Machine-learning estimates for real and hypothetical materials (not first-principles results):

[ML-r2SCAN] amorphous Si40Sc29Ta22Fe9 oxynitride with 40% N (remark: a learned potential made the glass): formation energy = -2.3 eV/atom
[ML-r2SCAN+rVV10 with HSE06 band edges] tetragonal Ba2ZrO4(001) grown on cubic Ge(110), fit 4: valence offset (film less substrate) = -3.0 eV
[ML-r2SCAN] Nb3Mo on top of HfO2, interfacial oxygen 2 nm⁻² (remark: a learned potential made the glass; this method failed a lab check): effective work function = 3.9 eV
[ML-r2SCAN] Bi-doped Cu at 850 K: free energy of segregation to grain boundaries = -1.0 eV
[ML-r2SCAN] (101)-oriented monoclinic LaFeGeSi surface [P21/m]: work function = 3.1 eV
[ML-r2SCAN] orthorhombic Mo16FeCu31 [Fmm2]: estimated band gap = 0.0 eV
[ML-r2SCAN] W7Si3 [I422]: formation energy = -0.1 eV per atom
[ML-r2SCAN] cubic Ca7Th8Re8SrH48 [F-43m]: estimated band gap = 0.4 eV
[ML-r2SCAN] LaPtAl5 [P4/mmm]: shear modulus = 64 GPa
[ML-r2SCAN] largely disordered Lu on top of Al2O3, interfacial oxygen 4.5 nm⁻² (remark: a learned potential made the glass): unrelaxed work of separation = 4.4 J/m²
[ML-r2SCAN] amorphous scandium silicon aluminum oxide (Sc0.57Si0.24Al0.19O1.62) (remark: a learned potential made the glass): estimated gap with tail states = 4.2 eV
[ML-r2SCAN+rVV10] amorphous SiBiON (22.4 at.% Si, 19 at.% Bi, 29.3 at.% O and 29.3 at.% N) (remark: a learned potential made the glass): density = 5.7 g/cm³
[ML-r2SCAN] NdNbO4 [P2/c], (121) surface, from the bulk band edges (remark: 4f levels left out): ionization energy = 7.2 eV
[ML-r2SCAN+rVV10] 1L-GaTe/CoSi2(111): unrelaxed work of separation = 0.3 J/m²
[ML-r2SCAN+rVV10] amorphous hafnium lanthanum silicon yttrium oxide (Hf0.45La0.22Si0.19Y0.14O1.82) (remark: a learned potential made the glass): Young's modulus = 108 GPa
[ML-DD-RSH-CAM] alpha-Li3BO3, cobalt-for-lithium substitution (remark: further charges may be stable): transition level above valence band (+1/0) = 6.6 eV
[ML-r2SCAN] monoclinic Zr3TiO8 [P21]: electron effective mass = 7 electron masses
[ML-r2SCAN] trigonal Rb2PtF6 [P-3m1]: electronic permittivity = 2.4
[ML-r2SCAN] Ba7CuMg8O16 [P21], (301) surface: surface energy = 0.9 J/m²
[ML-r2SCAN] HfRe on top of HfO2 (remark: a learned potential made the glass): unrelaxed work of separation = 3.9 J/m²
[ML-HSE06] monoclinic Cu3La2AlO6 [C2/m]: estimated band gap = 3.4 eV
[ML-r2SCAN] ScRuTaO6 [P312], (2-1-12) surface: surface energy = 1.2 J/m²
[ML-HSE06 with spin-orbit coupling] monoclinic Ag2HgRuO4 [C2/m]: estimated band gap = 1.3 eV
[ML-r2SCAN] monoclinic CsTlGeOS2 [C2/m]: electronic permittivity by r2SCAN = 4.2